Output of a DFT surrogate for real and hypothetical materials (not calculations):

We ran ML-r2SCAN+rVV10 with HSE06 band edges on P-6m2 ZrTe(10-11) on P63/mmc GaSe(0001) (remark: this method failed a lab check) and found that its Schottky barrier to the conduction band is 0.66 eV.
We ran ML-r2SCAN+rVV10 with HSE06 band edges on TaB2(10-12)/BaSi2O5(100) (remark: this method failed a lab check) and found that its Schottky barrier to the conduction band is 1.55 eV.